Estimated by a model fitted to DFT

BaMg2P2(10-11) [P-3m1] with a TlI(111) [Cmcm] overlayer
functional: ML-r2SCAN+rVV10
W_sep: 0.44 J m⁻²

Ba2Nb5O9(001) [P4/mmm] with a NbAu2(11-20) [P6/mmm] overlayer
functional: ML-r2SCAN+rVV10
W_sep: 1.77 J m⁻²

Ir(110) [Fm-3m] with a Ti2InN(0001) [P63/mmc] overlayer
functional: ML-r2SCAN+rVV10
W_sep: 6.57 J m⁻²

Cs2TeBr6(111) [Fm-3m] with a Zr2InN(0001) [P63/mmc] overlayer
functional: ML-r2SCAN+rVV10
remark: this method failed a lab check: work of separation
W_sep: 2.04 J m⁻²

CaGe2O5(100) [P-1] with an YH2(111) [Fm-3m] overlayer
functional: ML-r2SCAN+rVV10
remark: this method failed a lab check: work of separation
W_sep: 2.06 J m⁻²

Fm-3m Al(110) on Pm-3m HoHg(110)
functional: ML-r2SCAN+rVV10
W_sep: 2.07 J m⁻²

PtCoO2(0001) [R-3m] with a MoN(10-10) [P63mc] overlayer
functional: ML-r2SCAN+rVV10
W_sep: 5.28 J m⁻²

YF3(010) [Pnma] with a Cu3VS4(110) [P-43m] overlayer
functional: ML-r2SCAN+rVV10
W_sep: 0.46 J m⁻²